Neural-network predictions (not first-principles results):

When O on Br's site in BiOBr (P4/nmm) is calculated with ML-r²SCAN+rVV10 with HSE06 band edges (remark: further charges may be stable), the (0/+) level relative to the valence band maximum is 0.8 eV.